These calculated values have been blurred a little, so none is exact

At the approximate HSE06 level, a nearest-neighbor pair of interstitial fluorine and substitutional cadmium on the gallium sublattice in wurtzite GaN in P63mc (remark: Cd_Ga–F_i can rearrange into a lower defect) shows a transition level below conduction band (-1/-2) of 1.69 eV.